| crystal | theory | remark | density [g/cm³] |
|---|---|---|---|
| amorphous Fe63Al29La8 oxynitride with 53% N | ML-r²SCAN+rVV10 | a learned potential made the glass | 4.8 |